Machine-learning estimates, not calculations

{"formula": "Pm-3m YPt3(110) on P63mc GaN(11-20)", "xc": "ML-predicted r2SCAN+rVV10", "remark": "this method failed a lab check: work of separation", "W_sep [J/m²]": 2.6}
{"formula": "Re(10-11)/Zr2InN(10-10) junction", "xc": "ML-predicted r2SCAN+rVV10", "W_sep [J/m²]": 2.5}
{"formula": "LaSe(100)/AlAs(100) junction", "xc": "ML-predicted r2SCAN+rVV10", "remark": "this method failed a lab check: work of separation", "W_sep [J/m²]": 1.2}
{"formula": "CaNb2O6(100)/TiO2(101) (I4_1/amd) junction", "xc": "ML-predicted r2SCAN+rVV10", "W_sep [J/m²]": 0.7}
{"formula": "TbMg(100)/TiRu(110) junction", "xc": "ML-predicted r2SCAN+rVV10", "W_sep [J/m²]": 3.1}
{"formula": "P21/c La2Si2O7(011) on P21/m HfS3(001)", "xc": "ML-predicted r2SCAN+rVV10", "W_sep [J/m²]": 0.3}
{"formula": "P41212 Ti5Si4(001) on P4/mmm TiAlN2(001) [rock salt (100)]", "xc": "ML-predicted r2SCAN+rVV10", "W_sep [J/m²]": 2.9}
{"formula": "HfB12(111)/BaF2(111) junction", "xc": "ML-predicted r2SCAN+rVV10", "remark": "this method failed a lab check: work of separation", "W_sep [J/m²]": 0.7}
{"formula": "film of Ir(111) on RuSi(110)", "xc": "ML-predicted r2SCAN+rVV10", "remark": "this method has passed no lab check, and failed one on pairs that react", "W_sep [J/m²]": 4.5}
{"formula": "YB12(110)/CaPtO3(110) junction", "xc": "ML-predicted r2SCAN+rVV10", "remark": "this method failed a lab check: work of separation", "W_sep [J/m²]": 4.9}
{"formula": "P63/mmc AlTi4N3(0001) on Fm-3m MgS(100)", "xc": "ML-predicted r2SCAN+rVV10", "remark": "this method failed a lab check: work of separation", "W_sep [J/m²]": 1.9}
{"formula": "YbHg(100)/TiC(100) junction", "xc": "ML-predicted r2SCAN+rVV10", "W_sep [J/m²]": 2.1}
{"formula": "SiS2(100)/InSbS3(001) junction", "xc": "ML-predicted r2SCAN+rVV10", "W_sep [J/m²]": 0.2}
{"formula": "WSi2(001)/ThRh3(100) junction", "xc": "ML-predicted r2SCAN+rVV10", "W_sep [J/m²]": 5.6}
{"formula": "film of Ti(0001) on YTaO4(010)", "xc": "ML-predicted r2SCAN+rVV10", "remark": "this method failed a lab check: a work of adhesion's change between two substrates", "W_sep [J/m²]": 2.2}
{"formula": "HfIr3(110)/Sr2NI(0001) junction", "xc": "ML-predicted r2SCAN+rVV10", "remark": "this method failed a lab check: work of separation", "W_sep [J/m²]": 0.7}
{"formula": "Fd-3m HfW2(100) on P63/mmc AuSn(10-10)", "xc": "ML-predicted r2SCAN+rVV10", "W_sep [J/m²]": 3.5}
{"formula": "film of Na(110) on YB2(10−11)", "xc": "ML-predicted r2SCAN+rVV10", "remark": "this method has passed no lab check, and failed one on pairs that react", "W_sep [J/m²]": 1}
{"formula": "Rh(111)/RhF3(01-12) junction", "xc": "ML-predicted r2SCAN+rVV10", "remark": "this method failed a lab check: work of separation", "W_sep [J/m²]": 1.5}
{"formula": "Mo2C(010)/NiSb(0001) junction", "xc": "ML-predicted r2SCAN+rVV10", "W_sep [J/m²]": 4.2}
{"formula": "Fm-3m CoSi2(111) on P-3m1 Ge2Sb2Te5(0001)", "xc": "ML-predicted r2SCAN+rVV10", "remark": "this method failed a lab check: work of separation", "W_sep [J/m²]": 0.5}
{"formula": "NaMgAs(001)/CaGa2As2(11-20) junction", "xc": "ML-predicted r2SCAN+rVV10", "W_sep [J/m²]": 0.5}
{"formula": "Sr(10-10)/BeO(11-20) junction", "xc": "ML-predicted r2SCAN+rVV10", "remark": "this method failed a lab check: work of separation", "W_sep [J/m²]": 0.5}
{"formula": "I4/mmm Mn2Au(110) on R-3c AlF3(10-11)", "xc": "ML-predicted r2SCAN+rVV10", "remark": "this method failed a lab check: work of separation", "W_sep [J/m²]": 0.9}
{"formula": "I4/mcm Zr2Ni(211) on Pm-3m YbHg(110)", "xc": "ML-predicted r2SCAN+rVV10", "W_sep [J/m²]": 2.4}
{"formula": "NbAu2(10-10)/AgBr(100) junction", "xc": "ML-predicted r2SCAN+rVV10", "remark": "this method failed a lab check: work of separation", "W_sep [J/m²]": 2}
{"formula": "MgPdF6(0001)/trigonal SiO2(10-10) junction", "xc": "ML-predicted r2SCAN+rVV10", "W_sep [J/m²]": 1.3}
{"formula": "Pm-3n W(110) on Pm-3m ScPd3(111)", "xc": "ML-predicted r2SCAN+rVV10", "W_sep [J/m²]": 4.2}
{"formula": "V(110)/Dy2O3(110) junction", "xc": "ML-predicted r2SCAN+rVV10", "remark": "this method failed a lab check: work of separation", "W_sep [J/m²]": 2.3}
{"formula": "Ru(0001)/IrGe(011) junction", "xc": "ML-predicted r2SCAN+rVV10", "W_sep [J/m²]": 3.7}
{"formula": "Pm-3m ZrIr3(100) on I4/mmm K2UO4(001)", "xc": "ML-predicted r2SCAN+rVV10", "remark": "this method failed a lab check: work of separation", "W_sep [J/m²]": 0.9}
{"formula": "P42/mmc PtS(112) on R-3m RbSmS2(11-20)", "xc": "ML-predicted r2SCAN+rVV10", "W_sep [J/m²]": 1}